Learned estimates of DFT results for materials that may not exist (not simulated directly):

Calculations on glassy Si$_{17}$Te$_{30}$Se$_{53}$ with ML-r²SCAN+D3 (remark: a learned potential made the glass) yield a formation energy E$_{f}$ of -0.14 eV/atom. With ML-DFT (r2SCAN), we obtain for glassy Si$_{0.83}$Sc$_{0.17}$O$_{1.209}$N$_{0.47}$ (remark: a learned potential made the glass) a formation energy E$_{f}$ of -2.43 eV/atom. With ML-DFT (r2SCAN), we obtain for amorphous Al57Mg43 oxide (remark: a learned potential made the glass) a formation energy E$_{f}$ of -3.00 eV/atom. Calculations on glassy Si$_{0.79}$Y$_{0.21}$O$_{1.729}$N$_{0.11}$ with ML-DFT (r2SCAN) (remark: a learned potential made the glass) yield a formation energy E$_{f}$ of -2.95 eV/atom. With ML-DFT (r2SCAN), we obtain for amorphous Si61Al27Y12 oxynitride with 5% N (remark: a learned potential made the glass) a formation energy E$_{f}$ of -2.95 eV/atom. With ML-DFT (r2SCAN), we obtain for amorphous Al14.9Si14.5Y9.8O49.8N10.9 (remark: a learned potential made the glass) a formation energy E$_{f}$ of -2.85 eV/atom. With ML-r²SCAN+D3, we obtain for amorphous Al9Ga5Se62Te24 (remark: a learned potential made the glass) a formation energy E$_{f}$ of -0.16 eV/atom. Calculations on amorphous As47Ga24Se29 with ML-r²SCAN+D3 (remark: a learned potential made the glass) yield a formation energy E$_{f}$ of -0.24 eV/atom. Calculations on glassy Ge$_{12}$As$_{10}$Sb$_{20}$Se$_{58}$ with ML-r²SCAN+D3 (remark: a learned potential made the glass) yield a formation energy E$_{f}$ of -0.15 eV/atom. Calculations on amorphous Y43Al30As27 oxide with ML-DFT (r2SCAN) (remark: a learned potential made the glass) yield a formation energy E$_{f}$ of -3.11 eV/atom. Calculations on glassy Si$_{42}$Sb$_{6}$Se$_{52}$ with ML-r²SCAN+D3 (remark: a learned potential made the glass) yield a formation energy E$_{f}$ of -0.26 eV/atom. With ML-DFT (r2SCAN), we obtain for amorphous Si20.1Al12.4Ti6.2O41.7N19.6 (remark: a learned potential made the glass) a formation energy E$_{f}$ of -2.34 eV/atom. With ML-DFT (r2SCAN), we obtain for glassy Ti$_{0.6}$Si$_{0.4}$O$_{1.43}$N$_{0.38}$ (remark: a learned potential made the glass) a formation energy E$_{f}$ of -2.50 eV/atom. With ML-DFT (r2SCAN), we obtain for glassy (Al$_{2}$O$_{3}$)$_{0.5}$(Ta$_{2}$O$_{5}$)$_{0.226}$(Sc$_{2}$O$_{3}$)$_{0.16}$(SiO$_{2}$)$_{0.113}$ (remark: a learned potential made the glass) a formation energy E$_{f}$ of -3.16 eV/atom. With ML-r²SCAN+D3, we obtain for glassy Ge$_{29}$Te$_{10}$Se$_{61}$ (remark: a learned potential made the glass) a formation energy E$_{f}$ of -0.14 eV/atom. With ML-r²SCAN+D3, we obtain for glassy Ga$_{21}$Se$_{79}$ (remark: a learned potential made the glass) a formation energy E$_{f}$ of -0.23 eV/atom.